# A fitted model's guesses for real and hypothetical materials

We ran ML-r²SCAN+rVV10 on ReSc3Ta2 (C2/m, no. 12) and found that its net moment is 0.00 μB/atom.
When CuO12P4Zn (C2221, no. 20) is calculated with ML-DFT-r2SCAN, the transverse sound speed is 3.3 km/s.